| Compound | Symmetry | Case | Functional | Remark | Result |
|---|---|---|---|---|---|
| amorphous SiO₂/HfO₂ stack with an oxide layer whose cations are 50% rubidium and 50% terbium | - | - | ML-r²SCAN | a learned potential made the glass; this method failed a lab check; the HfO2 is largely crystalline | ΔVth -1.210 V |
| K₆Na₃In₅I₂Br₂₂ | P1 | - | ML-r²SCAN | - | electronic part of the relative permittivity at the r²SCAN level 3.03 |
| Y2O3 | Ia-3 | O migration by the vacancy mechanism, charge: -2, path: the easiest | ML-HSE06 on a learned potential's paths | - | activation energy for migration 0.97 eV |
| Se₁₄H₂₆CdN₂O₁₄S₂ | P1̄ | - | ML-r²SCAN+rVV10 | - | effective mass of holes 8.1 m₀ |
| Zn(0001) on an AlF₃(112̄0) substrate | - | - | ML-r²SCAN+rVV10 | this method failed a lab check | work of separation 0.22 J/m² |
| Ag₂SiS₃ | Cmc2₁ | aluminum atom occupying a silicon lattice site | an ML model of the study of a defect (r²SCAN, against HSE06's band edges) | further charges may be stable | ΔEf of the defect at midgap under optimal growth conditions for its formation -0.02 eV |
| NiSnTeO₆ | C2/c | - | ML-HSE | - | estimated band-gap energy 3.03 eV |
| LaRuGe(011) surface | Pnma | - | ML-r²SCAN+rVV10 | - | work function Φ 2.57 eV |
| CuNi4O5 | Pnnm | (310) surface | ML-r²SCAN+U | - | γ_surf 1.07 J/m² |
| Hf₃Si₂AsSe₃ | P4/mbm | - | ML-r²SCAN | - | formation enthalpy -1.06 eV atom⁻¹ |
| RbH₂ClF₂ | Cm | - | ML-r²SCAN | without LO-TO splitting | highest phonon wavenumber at q = 0 (without LO–TO splitting) 2959 cm-1 |
| MoRu deposited on ZrO₂ | - | - | ML-r²SCAN | a learned potential made the glass | unrelaxed work of separation 2.71 J/m² |
| MgTi₃N₄(110) surface | Pm3̄m | - | ML-r²SCAN+rVV10 | - | γ_surf 2.40 J/m² |
| BaMgSn3 | I-4m2 | - | ML-r²SCAN | - | bare plasma frequency ωpl 3.58 eV |
| SrBiO2Br | Cmcm | Cu on Bi's site | ML-r²SCAN with HSE06 band edges | further charges may be stable | ε(1-/0) − Ev 1.65 eV |
| germanium disulfide | P4₂/nmc | phosphorus atom occupying a sulfur lattice site, at the chemical potential limit most favorable to the defect | ML-r²SCAN+rVV10 with HSE06 band edges | further charges may be stable | formation energy with the Fermi level at midgap 1.00 eV |
| Ra₂PuO₂(PO₄)₂ | C2/m | - | ML-r²SCAN+U | - | effective mass of holes 7.7 m₀ |
| Ca₂Pt₂Zn | C2/c | Va_Ca migration, path: the easiest | ML-r²SCAN on a learned potential's paths | - | activation energy for migration 0.85 eV |
| Ru₇PdB₁₆(110) surface | Imm2 | - | ML-r²SCAN | - | γ_surf 1.83 J/m² |
| KNaCu₃Se₄ | P1 | - | ML-r²SCAN | - | modulus of elasticity in shear 12.3 GPa |
| B₃ScN₄ | Cm | (Sc_B + B_Sc) defect complex, charge: 0 | ML-r²SCAN | - | antisite pair formation energy (nearby sites) 1.95 eV |
| cubic ZrB₁₂(100)/orthorhombic Si₂CN₄(100) Schottky contact | - | - | ML-r²SCAN+rVV10 with HSE06 band edges | this method failed a lab check | n-type Schottky barrier height 3.06 eV |
| Ta₃MnFe₈(0001) surface | R3m | - | ML-RPBE | - | energy of adsorption of OH (GGA-RPBE) -1.22 eV |
| CaNb2Si2 | I4/mmm | (104) surface | ML-r²SCAN | - | γ_surf 1.57 J/m² |